ML-r2SCAN+rVV10 with HSE06 band edges gives Rb2S(110)/CaI2(0001), coincidence cell 2 an Ev(Rb2S) - Ev(CaI2) of 2.6 eV.

ML-r2SCAN+U predicts that a (0001)-oriented surface of Fe7Ta4SO18 (R-3m) has a surface energy per unit area of 0.6 J/m^2.

ML-r2SCAN with HSE06's shift predicts that amorphous Si32.2Al7.6O28.9N31.3 (remark: a learned potential made the glass; this method failed a lab check) has a predicted optical band gap Eg from the Tauc plot of 5.2 eV.

ML-r2SCAN+rVV10 predicts that Mg3H2O2 (R-3m) has a modulus of rigidity of 50 GPa.

ML-r2SCAN+rVV10 predicts that 2L-SnSeS (remark: this method failed a lab check) has a W_sep of 0.25 J/m^2.

ML-DFT-HSE06 gives a (101)-oriented surface of TaLiSiO5 (P2_1/c) (from the bulk band edges) an IP of 9.0 eV.

an ML model of a learned potential gives amorphous La48Si28Al14Ta10 oxide a mass density of 5.2 g/cm³.

ML-DFT-r2SCAN gives MnLaLi7O4 (P2/m) (remark: without LO-TO splitting) a highest Γ-point phonon frequency of 597 cm⁻¹.

ML-DFT-r2SCAN gives PdYSi2 (Pnma) a plasma frequency ωp of 3.3 eV.

an ML model of the study of adsorption in HSE06+D4 (starting from r2SCAN+rVV10's structures) predicts that a (010)-oriented surface of ZnSi8Ni28RhN10 (Imm2) has an E_ads(O) from HSE06+D4 of 0.8 eV.

ML-DFT-r2SCAN predicts that NiTl2F8 (C2/m) has an effective mass of electrons of 0.5 m_e.

an ML model of the study of adsorption in HSE06+D4 (starting from r2SCAN's structures) predicts that a (010)-oriented surface of Cu2Bi2O5 (Ibam) has an E_ads(H) from HSE06+D4 of -1.1 eV.

ML-DFT-r2SCAN predicts that ordered Ba1.5Sr1.5Sc2P4 (C2/c) has a predicted band-gap energy of 1.4 eV.

ML-r2SCAN+rVV10 gives a (0001)-oriented surface of caesium dithionate (Cs2S2O6) (P6_3mc) a surface energy per unit area of 0.2 J/m^2.

ML-DFT-r2SCAN predicts that a neutral iron monovacancy in PtFe2 (I4_1/amd) (Fe-rich limit) has an E_form of 1.3 eV.

ML-DFT-HSE06 gives ThOHCl (C2) an optical dielectric constant of 4.2.

an ML model of a dielectric-dependent hybrid + SOC gives the junction between β-Ga2O3 and β-AlGaO3, pseudomorphic on β-Al1.5In0.25Ga0.25O3(001) (remark: this method failed a lab check) an Ev(β-Ga2O3) - Ev(β-AlGaO3) of 0.1 eV.

ML-HSE06 + SOC gives the junction between In0.1875Ga0.8125As0.0625Sb0.9375 and In0.4375Al0.5625As0.5Sb0.5, pseudomorphic on InP(001) (remark: this method failed a lab check) an Ec(In0.4375Al0.5625As0.5Sb0.5) - Ec(In0.1875Ga0.8125As0.0625Sb0.9375) of 0.1 eV.

ML-r2SCAN+rVV10 with HSE06 band edges predicts that Co(0001) on NaTaO3(010) (orthorhombic perovskite type) has an n-type Schottky barrier of 0.4 eV.

ML-DFT-r2SCAN predicts that Si(001) contacted by V2Ga5 has an interface energy per unit area of 1.1 J/m^2.

ML-r2SCAN+rVV10 predicts that InTeSb (P1) has an effective mass of holes of 0.5 m_e.

ML-PBEsol+U gives V8NaSe10 (P-1) a static dielectric constant of 23.

ML-r2SCAN+rVV10 gives IrLa4Te2S (C2/m) a predicted band-gap energy of 0.0 eV.

ML-DFT-r2SCAN predicts that ordered BaGeTeSe4.5S1.5 (P2) has an effective mass of electrons of 0.6 m_e.

ML-r2SCAN on a learned potential's paths gives migration of the silver interstitial in AgHf (P4/mmm) (path: the easiest) a migration barrier Em of 0.1 eV.

ML-r2SCAN with HSE06 band edges gives B vacancy in LiBO2 (I-42d) (in the growth that favours it most) (remark: further charges may be stable) a formation energy with the Fermi level at midgap of 0.7 eV.

ML-DFT-r2SCAN predicts that Al4CuHo (I4/mcm) has an E_form of -0.4 eV atom⁻¹.

ML-DFT-r2SCAN predicts that Ta4Mo3Pt (Pmmm) has a plasma frequency ωp of 4.5 eV.

ML-DFT-r2SCAN predicts that SnTiLa4C6O5 (C2) (remark: without LO-TO splitting) has a highest Γ-point phonon frequency of 1671 cm⁻¹.

ML-DFT-r2SCAN predicts that Cr6ScSi6 (P6/mmm) has a predicted band-gap energy of 0.0 eV.

an ML model of a learned potential predicts that amorphous Mg58Si42 oxynitride with 11% N has a mass density of 2.8 g/cm³.

ML-DFT-r2SCAN gives LuMg2SbO6 (R3) an effective mass of holes of 5 m_e.